Estimates for ideal, clean interfaces

We ran ML-estimated r²SCAN+rVV10 on MoB(001) grown on Sr(0001) and found that its ideal work of separation is 2.29 J m⁻². We ran ML-estimated r²SCAN+rVV10 on P63/mmc NbSe2(0001) on Fm-3m Cs2PtCl6(111) (remark: this method failed a lab check: work of separation) and found that its ideal work of separation is 0.25 J m⁻².